These notes report only estimates from a machine-learned model of what the named methods would give, not calculations or measurements. Some random noise has been added.

Modelling one Sn atom in place of a host Si atom at the buried interface of NbN (rock salt)-covered Si(001) (remark: an idealized interface) with surrogate r2SCAN, one finds that the segregation energy (negative when the best interface site is more stable than a site inside the semiconductor) is -0.51 eV.
Next is a vacancy decorated with one Be and three P on adjacent substitutional sites in germanium (remark: all defects neutral), where surrogate HSE06 puts the overall binding energy at 5.5 eV.
The entry for Ta substituting for Ga and one Si atom in place of a host P atom on neighbouring sites in GaP records the surrogate HSE06 pair stabilization energy (energy saved by combining two neutral defects into a neutral complex) as about 1.8 eV.
When In(101)/Hf-ended orthorhombic perovskite-type SrHfO3(101) with S at 8.3 atoms per nm² between film and substrate (remark: not checked against measurements) is treated with surrogate r2SCAN, the separation energy per unit area (after relaxation, impurity kept on the side that minimizes the energy) is 0.7 J/m².
System: the Cu3Au(111)/AlF3(10-10) (rhombohedral trifluoride structure) boundary decorated with 8.3 S atoms per square nanometre (remark: not checked against measurements); functional: surrogate r2SCAN; work of separation: 0.2 J/m2.
The value we adopt for the surrogate HSE06 neutral-state binding energy of H on a host lattice site immediately neighbouring Co at an interstitial site in germanium is about 2.9 eV.
Next is the first-neighbour pair formed by substitutional S on the O site and In occupying one Al site in α-Al2O3, where surrogate HSE06 puts the neutral binding energy (referenced to the two isolated neutral defects, positive if pairing is favoured) at 0.9 eV.
For a single Li interstitial in the interfacial region of NiSi/SiGe(110) (remark: an idealized interface), the interfacial segregation energy expected from surrogate r2SCAN is -0.4 eV.
The binding energy (drop in energy from two distant neutral defects to one neutral pair) for the nearest-neighbour pair of Pd at a site normally held by Ge and Be occupying one Ge site in germanium, according to surrogate HSE06, is 0.5 eV.
Surrogate r2SCAN predicts the interfacial work of separation for an interface holding an amount of H equivalent to 0.89 ML between Ag(001) and rock salt-type TiN(110) (remark: not checked against measurements) to be 0.9 J/m².
The surrogate HSE06 prediction for the binding energy (cost of moving the two defects far apart, all species neutral) of substitutional Na on the Zr site and a single Li atom replacing Hf on neighbouring sites in Hf0.5Zr0.5O2 in hafnia's polar orthorhombic form, with Hf and Zr in alternate (001) planes is 0.75 eV.
Turning to the nearest-neighbour pair of the In_Si substitutional defect and an interstitial Hf atom in silicon (remark: all defects neutral), the surrogate HSE06 pairwise binding energy amounts to about 1.9 eV.
